A fitted model's guesses for possibly hypothetical materials (not first-principles results):

Calculations on GeTeS in C2/c with ML-DFT-HSE06 yield an ε∞ of 7.03.

Calculations on GeS monolayer on a Pt(111) electrode with ML-r2SCAN+rVV10 with HSE06 band edges (remark: this method failed a lab check) yield an n-type Schottky barrier height of 1.17 eV.